The numbers that follow are not calculations or measurements: all are machine-learned estimates of what the specified method would give. Some random noise has been added.

Checked the ML-r2SCAN interface segregation energy for the Zr_i defect sitting between the YAu (relaxed from COD 1510318) film and the Si(110) surface (remark: an idealized interface) and got -2.0 eV.
With exchange and correlation described by ML-HSE06, the binding energy for an interstitial Cr atom adjacent to Re on the Ge sublattice in SiGe, ordered as zinc blende (the real alloy is random) (remark: all defects neutral) is 1.97 eV.
What does ML-HSE06 give for the binding energy (energy released when two neutral defects form a neutral pair) of Bi at a site normally held by O next to P at a site normally held by O in cuprite Cu2O? 0.0 eV.
Question: For Pd occupying one La site paired with substitutional Mo on the La site at nearest-neighbour distance in hexagonal La2O3, what is the association energy (energy released on pairing, with all species neutral) in ML-HSE06? Answer: 1.5 eV.
With exchange and correlation described by ML-r2SCAN, the relaxed film-substrate work of separation for the Sb(0001)/Pd2Si(11-21) (Fe2P structure) junction incorporating 11.3 S atoms per square nanometre (remark: not checked against measurements) is 0.14 J/m².
For a system consisting of CeO2 containing one F atom in place of a host O atom and an interstitial O atom as nearest neighbours, the ML-HSE06 pair binding energy (energy of the isolated neutral defects minus that of the neutral pair) is 2.2 eV.
For the Se-on-Si substitution in the first coordination shell of a single Mn interstitial in SiGe (F-43m), the ML-HSE06 defect binding energy (pair and separate parts all uncharged, positive means bound) is about 0.3 eV.
For an interface between YGe (CrB type) and Si(110) containing Cr at an interstitial site (remark: an idealized interface), the ML-r2SCAN interface segregation energy (lowest-energy interface site minus semiconductor bulk site) is about -2.4 eV.
The entry for SiGe, ordered as zinc blende (the real alloy is random) with the Cu interstitial sitting right next to the Mg-on-Ge substitution records the ML-HSE06 pair binding energy (energy of the isolated neutral defects minus that of the neutral pair) as 1.9 eV.
For a single Na atom replacing B and the V_N defect side by side in BN (F-43m) (remark: all defects neutral), the binding energy expected from ML-HSE06 is 7.46 eV.
ML-HSE06 full dissociation energy (cost of separating the cluster into a vacancy and individual dopants, all neutral) for a complex of one vacancy and three Sn and one Zn on adjoining lattice sites in Si: 4.35 eV.
At the ML-r2SCAN level, the bulk-to-interface segregation energy for one Li atom in an interstitial position at the interface of HfRu on Si(110) (remark: an idealized interface) is -1.0 eV.
Q: What is the ML-r2SCAN interfacial work of separation (both surfaces relaxed, impurity retained by the one that binds it more strongly) for the Ti(0001)/FeB-type TiB(210) boundary decorated with N at a dose of 5.1e14 cm^-2 (remark: not checked against measurements)? A: about 3.7 J/m2.
For germanium containing the Nb interstitial and the Co_i defect as nearest neighbours, ML-HSE06 gives the pair binding energy (neutral charge states, negative if unbound) as about 1.29 eV.
Within ML-r2SCAN, the separation energy per unit area (after relaxation, impurity kept on the side that minimizes the energy) for the Al(001)/β-gallia-type Ga2O3(010) junction incorporating Si impurities at 5.1e14 cm⁻² (remark: not checked against measurements) comes to 1.47 J/m².
The pairwise binding energy obtained with ML-HSE06 for an extra N atom between lattice sites paired with the Pt_Ge substitutional defect at nearest-neighbour distance in SiGe (F-43m) (remark: all defects neutral) is about 0.8 eV.
